formula, space group, functional, remark, log moment slope with log volume
BaGdSbO5, P21/c, ML-DFT (r2SCAN), -, 0.00
zirconium vanadium sulfide Zr9V4S, No. 99, ML-DFT (r2SCAN), -, 2.35
intermetallic Pr2RuZn4, No. 129, ML-DFT (r2SCAN), 4f moments left out, 2.73
NiCuTiHfY, No. 123, ML-DFT (r2SCAN), -, 2.84
Zr3Nb9Cr4Ga6Ge2C6, P1, ML-DFT (r2SCAN), -, 1.68
chromium cobalt rhodium fluoride CrCo3Rh2F18, No. 160, ML-r²SCAN+U, -, 0.12
BiMn2SbO6, No. 14, ML-r²SCAN+U, -, 0.07
scandium chromium iridium boride Sc2CrIr5B2, No. 127, ML-DFT (r2SCAN), -, 0.90
scandium cobalt boride Sc5Co2B4, No. 38, ML-DFT (r2SCAN), -, 2.32
Co2In2Mn4As4O17, No. 160, ML-r²SCAN+U, -, 0.11
Ta3Nb9Co4Re6W2, P1, ML-DFT (r2SCAN), -, 3.69
Ni2Cu4Mn7Sr3O21, No. 123, ML-DFT (r2SCAN), -, 0.45
intermetallic Ti5MnSc6, No. 65, ML-DFT (r2SCAN), -, 1.02
intermetallic NiRu7, No. 225, ML-DFT (r2SCAN), -, 5.14
Cu3(SeO3)2F2, C2/m, ML-r²SCAN+rVV10, -, 0.04
GdCo4Sn6, I-42m, ML-DFT (r2SCAN), -, 0.26
iron cobalt nitride FeCoN4, No. 10, ML-DFT (r2SCAN), -, 2.75
Cu2Cr3NbP6O24, No. 1, ML-r²SCAN+U, -, 0.15
ScMn2B2C, I4/mmm, ML-DFT (r2SCAN), -, 1.75
Ga3Ni6Sn5Pd2Rh4, Cmcm, ML-DFT (r2SCAN), -, 4.65
Li3Lu3Cd18Ni4Ge4, P4/mmm, ML-DFT (r2SCAN), -, 3.37
Sn3VTl3Yb2S12, No. 4, ML-DFT (r2SCAN), -, 0.10
NiTaF4, P-1, ML-r²SCAN+U, -, 0.09